Predictions of a model fitted to DFT (not calculations):

| crystal | space group | system | theory | remark | result |
|---|---|---|---|---|---|
| amorphous 60Ga2O3–40Al2O3 (mol%) | - | - | ML-HSE06 hybrid DFT | a learned potential made the glass | predicted band gap (tail states included) 4.43 eV |
| Zr-Pt-Ag compound Zr8Pt3Ag | P4/mmm | - | ML-r2SCAN meta-GGA | - | predicted Eg 0.00 eV |
| La2FeAlO6 (lanthanum iron aluminum oxide) | R32 | at T = 300 K | ML-r2SCAN meta-GGA | - | isotopically pure lattice thermal conductivity 3.5 W/mK |
| Y-Pd-Al compound Y4Pd3Al16 | P4/mmm | - | ML-HSE06 hybrid DFT | - | predicted Eg 0.00 eV |